Estimated by a model fitted to DFT

Q: What does ML-estimated HSE06 give for a complex of lutetium replacing hafnium and vanadium in an interstitial position in monoclinic HfO2 (remark: shallow levels aren't counted)?
A: The transition level above valence band (0/-1) is 4.25 eV.

Task: estimate the ML-HSE06 result for the V_Al defect as a nearest neighbour of Li at a site normally held by Al in rhombohedral LaAlO3 (space group R-3c) (remark: shallow levels aren't counted).
Answer: transition level above valence band (-3/-4) 1.52 eV

Task: estimate the surrogate HSE06 result for carbon in place of one oxygen atom paired with a nitrogen interstitial in monoclinic ZrO2 (space group P21/c) (remark: shallow levels aren't counted).
Answer: location of ε(+5/+3) above the valence band edge 2.13 eV

Q: What does ML-predicted HSE give for a F interstitial defect adjacent to a vanadium interstitial defect in InGaZnO4 (space group P2/m, no. 10) (atomically ordered alloy) (remark: shallow levels aren't counted)?
A: The transition level above valence band (+2/+1) is 2.1 eV.

Task: estimate the surrogate HSE06 result for the Cl_O-W_Ga pair in β-Ga2O3 (remark: shallow levels aren't counted).
Answer: position of the +4/+3 level above the VBM 1.45 eV

Task: estimate the ML-HSE06 result for P substituting for B directly beside substitutional P on the B site in BN (space group F-43m) (remark: shallow levels aren't counted).
Answer: ε(0/-2) referenced to the valence band edge 5.65 eV

Q: What does ML-HSE06 give for the Ag_Si-C_Si complex in alpha-quartz SiO2 (space group P3221) (remark: shallow levels aren't counted)?
A: The transition level above valence band (-1/-2) is 3.34 eV.

Q: What does ML-HSE06 give for Ti on the Si site beside a Nb_Hf substitution in hafnon (HfSiO4) (remark: shallow levels aren't counted)?
A: The transition level above valence band (-1/-2) is 5.53 eV.

Q: What does ML-estimated HSE06 give for Fe on Zn's site next to interstitial Cl in zincite (ZnO) (remark: shallow levels aren't counted)?
A: The ε(+2/+1) − E_V is 0.99 eV.

Q: What does estimated HSE06 give for the In_P-La_In pair in zinc-blende InP (remark: shallow levels aren't counted)?
A: The transition level for +1/0 relative to the VBM is 0.61 eV.

Q: What does estimated HSE06 give for S on N's site next to interstitial C in α-GaN (remark: shallow levels aren't counted)?
A: The +3/+2 charge-state transition energy above the VBM is 0.67 eV.

Q: What does ML-estimated HSE06 give for a nearest-neighbor pair of an O_Se substitution and F in place of one Se atom in zinc-blende ZnSe (remark: shallow levels aren't counted)?
A: The +1/-1 thermodynamic level (from VBM) is 2.26 eV.

Q: What does estimated HSE06 give for Mo on Ge's site next to Sb on Ge's site in diamond-cubic Ge (space group Fd-3m) (remark: shallow levels aren't counted)?
A: The energy of the +2/+1 transition above the valence band top is 0.02 eV.

Task: estimate the estimated HSE06 result for a nearest-neighbor pair of Mn on the C site and C in place of one Si atom in 4H-SiC (remark: shallow levels aren't counted).
Answer: position of the +2/+1 level above the VBM 0.5 eV

Task: estimate the ML-estimated HSE06 result for one Cu atom in an interstitial position as a nearest neighbour of Nb on the Si sublattice in zircon-type ZrSiO4 (remark: shallow levels aren't counted).
Answer: transition level for +3/+2 relative to the VBM 1.68 eV

Q: What does estimated HSE06 give for beryllium replacing a zinc atom next to a Cl_i interstitial in zinc-blende ZnS (space group F-43m) (remark: shallow levels aren't counted)?
A: The transition level above valence band (+1/0) is 1.14 eV.

Task: estimate the ML-HSE06 result for O replacing a Se atom beside C on the Se site in bulk 2H-WSe2 (remark: shallow levels aren't counted).
Answer: -1/-2 thermodynamic level (from VBM) 1.23 eV